LiNi9Te3S6 in Amm2; ML-r²SCAN, from the Fermi surface; average plasma frequency 2.31 eV
Zr2Co3Ta4(010) in No. 64; ML-DFT-r2SCAN; work function 3.82 eV